{"formula": "amorphous Si52Y30Er18 oxide", "xc": "ML-DFT (r2SCAN)", "remark": "a learned potential made the glass", "ΔEf [eV atom⁻¹]": -3.3}
{"formula": "Ge41Si36As16Se7 glass", "xc": "ML-r2SCAN+D3", "remark": "a learned potential made the glass", "ΔEf [eV atom⁻¹]": -0.2}
{"formula": "34.1La2O3·45SiO2·20.9Al2O3 glass", "xc": "ML-DFT (r2SCAN)", "remark": "a learned potential made the glass", "ΔEf [eV atom⁻¹]": -3.4}
{"formula": "61.7Sc2O3·25.2Al2O3·13.1TiO2 glass", "xc": "ML-DFT (r2SCAN)", "remark": "a learned potential made the glass", "ΔEf [eV atom⁻¹]": -3.4}
{"formula": "Ge27Si11Sb5Se57 glass", "xc": "ML-r2SCAN+D3", "remark": "a learned potential made the glass", "ΔEf [eV atom⁻¹]": -0.2}
{"formula": "Ga33Ge11Si15Te5S36 glass", "xc": "ML-r2SCAN+D3", "remark": "a learned potential made the glass", "ΔEf [eV atom⁻¹]": -0.4}
{"formula": "amorphous Ge22Se78", "xc": "ML-r2SCAN+D3", "remark": "a learned potential made the glass", "ΔEf [eV atom⁻¹]": -0.1}
{"formula": "70SrO·30SiO2 glass", "xc": "ML-DFT (r2SCAN)", "remark": "a learned potential made the glass", "ΔEf [eV atom⁻¹]": -3.1}